Machine-learning estimates, not calculations

quartz (silicon dioxide) (P3$_{2}$21), complex formed by an Y atom occupying a Si lattice site and the Be interstitial / surrogate HSE (remark: shallow levels aren't counted) / (+2/+1) CTL above the VBM: 0.1 eV
baddeleyite-type hafnia, complex formed by the Hf self-interstitial and the Ni interstitial / ML-predicted HSE (remark: shallow levels aren't counted) / (+3/+2) CTL above the VBM: 3.64 eV
4H-silicon carbide, complex formed by a missing C atom and the F interstitial / estimated HSE (remark: shallow levels aren't counted) / acceptor ionization energy (0/−1): 2.34 eV